Estimates from a network trained on simulations (not calculations).

W, single tin impurity atom / ML-DFT (r2SCAN) / E_sol relative to the pure solute element: 1.84 eV
Ca2GeBiB3O10 (space group Fd-3m), (111) surface, from the bulk band edges / ML-r2SCAN+U / E_vac − E_VBM: 6.18 eV
cubic AuZn(110)/cubic GaN(110) stack / ML-r2SCAN+rVV10 with HSE06 band edges (remark: this method failed a lab check) / electron barrier height: 1.07 eV
V impurity in Al at T = 750 K / ML-DFT (r2SCAN) / Gibbs free energy of grain boundary segregation: -0.22 eV